Machine-learning estimates, not calculations

1. β-Si3N4, Ge on Si's site next to Zr on Si's site: ML-predicted HSE06 (remark: shallow levels aren't counted) E(0/-2) − E_VBM 4.39 eV
2. α-quartz SiO₂ (P3₂21, No. 154), vanadium at an interstitial site next to a Sn substitutional on Si: ML-predicted hybrid DFT (HSE06) (remark: shallow levels aren't counted) (-/2-) double acceptor level above the valence band 7.74 eV
3. HfZrO4 (Pc), nearest-neighbor pair of W on the Zr site and substitutional Al on the Zr sublattice, an ordered alloy: ML-HSE06 complex binding energy for total charge -5 -0.21 eV
4. anatase TiO2, complex of one Hf atom in place of a host Ti atom and the As-on-O substitution at nearest-neighbour separation: ML-estimated HSE06 charge-conserving binding energy for As_O(+3) + Hf_Ti(0) → As_O–Hf_Ti(+3) -0.05 eV
5. zinc-blende GaP, Si_i with charge +2: ML-predicted r2SCAN long-range migration barrier 1.34 eV
6. wurtzite GaN (P63mc), Be_i-Co_i complex: surrogate HSE06 (remark: shallow levels aren't counted) transition level above valence band (+3/+1) 2.8 eV
7. polar orthorhombic HfO2, C on O's site next to interstitial K: ML-estimated HSE06 association energy for C_O(-2) + K_i(+1) → C_O–K_i(-1) 0.75 eV
8. 4H-SiC (P63mc), complex of S on the Si sublattice and Ga substituting for Si at nearest-neighbour separation: ML-HSE06 binding energy of the neutral pair 2.74 eV
9. crystalline InGaZnO4, with Ga and Zn ordered in rows, nearest-neighbor pair of substitutional nitrogen on the oxygen sublattice and magnesium substituting for indium: surrogate HSE06 binding energy with pair and constituents neutral 0.53 eV
10. litharge-type SnO, complex of N replacing an O atom and a Cr_i interstitial: ML-predicted HSE06 binding energy of the +2 complex 1.14 eV
11. theta-Al2O3, Ba occupying one Al site adjacent to a single Mg atom replacing Al: ML-HSE06 (remark: shallow levels aren't counted) 0/-1 charge-state transition energy above the VBM 1.6 eV
12. HfSiO4 (I41/amd), diffusing Lu interstitials in the +3 charge state, zircon-type: ML-r2SCAN rate-limiting migration barrier 1.32 eV
13. bulk 2H-MoS$_{2}$, vanadium diffusing interstitially, charge state +2: surrogate r2SCAN migration barrier 1.44 eV
14. 2H-WSe2 (P63/mmc), Hf_W-Fe_i complex: ML-predicted HSE06 E_B (neutral) 2.71 eV
15. cuprite Cu₂O (Pn3̄m, No. 224), vanadium hopping between interstitial positions, doubly positive: estimated DFT-r2SCAN migration barrier 0.8 eV
16. monoclinic ZrO2, substitutional Be on the Zr sublattice diffusing with a Zr vacancy in the -6 charge state: ML-predicted r2SCAN migration energy 2.06 eV
17. wurtzite BeO, substitutional Br on the O sublattice diffusing with a O vacancy with charge +3: ML-predicted r2SCAN migration enthalpy 3.41 eV
18. beta-Ga2O3, Zn on Ga's site next to interstitial O: estimated HSE06 (remark: shallow levels aren't counted) E(+1/0) − E_VBM 0.8 eV
19. ceria (CeO2), Ta on Ce's site next to W on Ce's site: ML-estimated HSE06 charge-neutral pair binding energy 0.37 eV
20. wurtzite ZnO (P63mc), As on O's site next to Ga on Zn's site: surrogate HSE06 charge-neutral pair binding energy 1.88 eV
21. zinc-blende ZnSe, Ti interstitial in charge state 0: surrogate HSE06 migration barrier 1.17 eV
22. Sc2O3 (Ia-3), interstitial Co atom in the +1 charge state, bixbyite: estimated r2SCAN migration enthalpy 1.36 eV
23. bixbyite In2O3, As on In's site next to C on O's site: estimated HSE06 binding energy (Fermi level at the host's own trapped hole's level) -2.42 eV
24. 2H-WS2 (P63/mmc), Na on W's site next to Re on W's site: ML-estimated HSE06 (remark: shallow levels aren't counted) ε(-1/-2) − E_V 0.64 eV
25. rock-salt MgO, nearest-neighbour configuration of Li at an interstitial site and a single Sc atom replacing Mg: ML-predicted HSE06 complex binding energy for total charge +2 -0.49 eV
26. cubic BN, C on N's site next to Zn on B's site: estimated HSE06 (remark: shallow levels aren't counted) E(-1/-2) − E_VBM 2.83 eV
27. diamond, N interstitial directly beside interstitial H: surrogate HSE06 binding energy in the neutral charge state 3.65 eV
28. wurtzite AlN, zinc atom occupying an aluminum site beside silicon replacing an aluminum atom: ML-estimated HSE06 complex binding energy for total charge 0 0.64 eV
29. zircon, ZrSiO4, Cr interstitial in the first coordination shell of the Te-on-O substitution: ML-HSE06 Fermi-level-dependent binding energy at the valence band's top -2.17 eV
30. rutile GeO2 (P42/mnm), nearest-neighbor pair of Mo replacing a Ge atom and Li replacing a Ge atom: ML-predicted HSE06 (remark: shallow levels aren't counted) +2/+1 charge-state transition energy above the VBM 0.13 eV
31. Si2N2O (Cmc21), Ca at a site normally held by Si directly beside Si at a site normally held by N: ML-predicted HSE06 binding energy, neutral complex from neutral partners 3.47 eV
32. TiN, Si_N + V_N complex, rock-salt: ML-r2SCAN diffusion barrier 4.07 eV